CoGaMoO6 (space group #102) was studied in ML-r²SCAN+U shifted to the HSE06 gap, where its birefringence Δn at long wavelengths equals 0.122.

Within ML-r²SCAN+rVV10 shifted to the HSE06 gap, K2CaSnSe4 (space group I-42m) is found to have a birefringence Δn at long wavelengths of 0.105.

AlMo2O8Rb (space group #164) was studied in ML-r²SCAN shifted to the HSE06 gap, where its birefringence Δn at long wavelengths equals 0.030.

Within ML-r²SCAN+rVV10 shifted to the HSE06 gap, C16H40Cl6Mg4O5 (space group #82) is found to have a birefringence Δn at long wavelengths of 0.0039.

AgGa2LiS4 (space group #82) was studied in ML-r²SCAN shifted to the HSE06 gap, where its birefringence Δn at long wavelengths equals 0.0207.

Within ML-r²SCAN shifted to the HSE06 gap, NaO6S2Y (space group #33) is found to have a birefringence Δn at long wavelengths of 0.057.

Within ML-r²SCAN shifted to the HSE06 gap, N16Na5PaPu2Zr7 (space group #4) is found to have a birefringence Δn at long wavelengths of 0.35.

Within ML-r²SCAN+rVV10 shifted to the HSE06 gap, S4UZr (space group #12) is found to have a birefringence Δn at long wavelengths of 0.47.

GaSe2Y (space group #166) was studied in ML-r²SCAN+rVV10 shifted to the HSE06 gap, where its birefringence Δn at long wavelengths equals 0.112.

Within ML-r²SCAN+U shifted to the HSE06 gap, Ni2O15RaSc8 (space group #36) is found to have a birefringence Δn at long wavelengths of 0.0271.

Cd2OTe (space group Cmc21) was studied in ML-r²SCAN shifted to the HSE06 gap, where its birefringence Δn at long wavelengths equals 0.253.

Within ML-r²SCAN shifted to the HSE06 gap, O33Ta12W (space group #5) is found to have a birefringence Δn at long wavelengths of 0.056.